Machine-learning estimates, not calculations

## tetragonal Hf3Si2(110) on top of hexagonal Mg(10-11)
surrogate r²SCAN+rVV10 results
work of separation: 2.61 J m-2

## F-43m BN(100) on R-3c Ga2O3(0001)
surrogate r²SCAN+rVV10 results
work of separation: 2.9 J m-2

## hcp Lu(0001) on top of rhombohedral Sr2NI(0001)
surrogate r²SCAN+rVV10 results
remark: this method failed a lab check: work of separation
work of separation: 0.6 J m-2

## Ta(110) coating on Ta2Si(101) (CuAl2 structure)
surrogate r²SCAN+rVV10 results
remark: this method has passed no lab check, and failed one on pairs that react
work of separation: 4.43 J m-2

## hexagonal HfB2(10-11) on top of AuCu3-type TmIn3(110)
surrogate r²SCAN+rVV10 results
work of separation: 2.46 J m-2

## trigonal Ag2BaS2(0001) on top of cubic GaP(110)
surrogate r²SCAN+rVV10 results
work of separation: 0.69 J m-2

## perovskite Ti3AlC(110) on top of tetragonal AuI(001)
surrogate r²SCAN+rVV10 results
remark: this method failed a lab check: work of separation
work of separation: 1.79 J m-2

## Pm-3m ThRh3(110) on F-43m ScAuSn(110)
surrogate r²SCAN+rVV10 results
remark: this method failed a lab check: work of separation
work of separation: 3.85 J m-2

## cubic LaSb(100) on top of bcc W(110)
surrogate r²SCAN+rVV10 results
work of separation: 2.36 J m-2

## cubic TiN(100) on top of tetragonal MnGa(001)
surrogate r²SCAN+rVV10 results
work of separation: 2.5 J m-2

## L12 NbIr3(111) on top of palmierite-type Sr3V2O8(0001)
surrogate r²SCAN+rVV10 results
remark: this method failed a lab check: work of separation
work of separation: 1.28 J m-2

## tetragonal ZrSiS(001) on top of cubic RbCaF3(100)
surrogate r²SCAN+rVV10 results
remark: this method failed a lab check: work of separation
work of separation: 0.35 J m-2

## hexagonal CdSe(11-20) on top of trigonal Tm2O2S(01-11)
surrogate r²SCAN+rVV10 results
work of separation: 0.44 J m-2

## rhombohedral Ni3S2(10-11) on top of C40 NbGe2(10-10)
surrogate r²SCAN+rVV10 results
work of separation: 2.04 J m-2

## tetragonal RbN3(001) on top of cubic C(110)
surrogate r²SCAN+rVV10 results
work of separation: 1.14 J m-2

## Pm-3n Nb3Te(100) on Fm-3m Rh(100)
surrogate r²SCAN+rVV10 results
work of separation: 4.99 J m-2

## hexagonal Pt2Ge(10-11) on top of C15 YNi2(110)
surrogate r²SCAN+rVV10 results
work of separation: 3.9 J m-2

## cubic BaO(100) on top of cubic BaZrO3(100)
surrogate r²SCAN+rVV10 results
work of separation: 1.09 J m-2

## Ce(111) on Mo-ended Mo3Si(001) (A15 structure)
surrogate r²SCAN+rVV10 results
remark: this method has passed no lab check, and failed one on pairs that react
work of separation: 3.42 J m-2

## monoclinic CuAl(10-1) on top of rhombohedral KLaTe2(0001)
surrogate r²SCAN+rVV10 results
remark: this method failed a lab check: work of separation
work of separation: 0.41 J m-2

## tetragonal ZrAl3(101) on top of tetragonal CdZnTe2(100) [zincblende (110)]
surrogate r²SCAN+rVV10 results
remark: this method failed a lab check: work of separation
work of separation: 1.11 J m-2

## Sr(001) on Li3PO4(010) (lithiophosphate structure)
surrogate r²SCAN+rVV10 results
remark: this method failed a lab check: a work of adhesion's change between two substrates
work of separation: 0.4 J m-2

## Pa-3 CuS2(100) on Pm-3m FeCo(110)
surrogate r²SCAN+rVV10 results
work of separation: 2.82 J m-2

## Pnma CaMnO3(010) on Pnna GeAsSe(001)
surrogate r²SCAN+rVV10 results
work of separation: 0.68 J m-2

## rhombohedral RbLaS2(0001) on top of hexagonal CdSe(0001)A
surrogate r²SCAN+rVV10 results
work of separation: 0.24 J m-2

## L12 ThRh3(110) on top of tetragonal PbTiO3(100)
surrogate r²SCAN+rVV10 results
remark: this method failed a lab check: work of separation
work of separation: 2.44 J m-2

## hexagonal Tc(10-11) on top of C49 ZrSi2(010)
surrogate r²SCAN+rVV10 results
work of separation: 5.36 J m-2

## tetragonal InPS4(100) on top of trigonal La2O2Se(0001)
surrogate r²SCAN+rVV10 results
work of separation: 0.34 J m-2

## cubic MgS(100) on top of triclinic HfZrO4(001) [baddeleyite (001)]
surrogate r²SCAN+rVV10 results
work of separation: 1.77 J m-2

## monoclinic LaTaO4(100) on top of tetragonal AlGaAs2(100) [zincblende (110)]
surrogate r²SCAN+rVV10 results
work of separation: 1.28 J m-2

## TiAl(101) on ScN(001) (rock salt structure)
surrogate r²SCAN+rVV10 results
remark: this method failed its lab check
work of separation: 1.44 J m-2

## tetragonal Hf3Te2(001) on top of cubic BaF2(111)
surrogate r²SCAN+rVV10 results
remark: this method failed a lab check: work of separation
work of separation: 0.29 J m-2